Predictions of a model fitted to DFT for real and hypothetical materials (not first-principles results):

Within ML-DFT (r2SCAN), Y6HfTcSi8O28 (space group P1) is found to have an energy offset between the first and second valence bands of 0.212 eV.

C10H11MnO3 (space group P21/m, no. 11) was studied in ML-r2SCAN+rVV10, where its energy offset between the first and second valence bands equals 0.000 eV.

N24O14 (space group P21/c, no. 14) was studied in ML-r2SCAN+rVV10, where its energy offset between the first and second valence bands equals 0.000 eV.

Mg7Sb2O12 (space group P3m1, no. 156) was studied in ML-DFT (r2SCAN), where its energy offset between the first and second valence bands equals 0.005 eV.